In0.75Al0.25As0.3125P0.125Sb0.5625/Cd0.5625Mg0.4375Se on In0.9Ga0.1As(110)
functional: ML-HSE06 + spin-orbit coupling
remark: this method failed a lab check
valence band offset (In0.75Al0.25As0.3125P0.125Sb0.5625 relative to Cd0.5625Mg0.4375Se): 1.72 eV

Li2ZnBi2S5 (Cm, monoclinic), V_Bi[0], bismuth-rich environment
functional: ML-r²SCAN
defect formation energy: 3.08 eV

ScSnF7 (P21/c, monoclinic)
functional: ML-r²SCAN
remark: without LO-TO splitting
highest phonon wavenumber at q = 0 (without LO–TO splitting): 671 1/cm

SrRh2ScSi (P4/nmm, tetragonal)
functional: ML-r²SCAN
Drude plasma energy ħΩ_p: 3.00 eV

Sc2Ni11Pt (P4/nmm)
functional: ML-r²SCAN
predicted electronic band gap: 0.00 eV

amorphous Si0.79B0.13Ge0.08O1.94
functional: ML-r2SCAN with HSE06's shift
remark: a learned potential made the glass; this method failed a lab check
predicted Tauc gap: 6.83 eV

CrCu2S4 bilayer
functional: ML-r2SCAN+rVV10
remark: this method failed a lab check
reversible work of separation per unit interface area: 0.321 J/m2

KNaGdScS4 (P-1), at 300 K
functional: ML-r²SCAN
κ_L (isotopically pure): 2.69 W/(m K)

BaSr3Li4Sb4 (P-62m)
functional: ML-r2SCAN+rVV10
formation energy from the elements: -1.12 eV per atom

H-terminated diamond(001) with a Ti3Pt overlayer
functional: ML-r²SCAN
specific interfacial energy: 2.19 J/m2

LaAuSb2 (P4/nmm, tetragonal)
functional: ML-r2SCAN+rVV10
compression modulus: 75 GPa

YMgHg2 (Fm-3m, cubic), Hg hopping between interstitial positions, path: the easiest
functional: ML-r2SCAN on a learned potential's paths
migration barrier E_m: 0.15 eV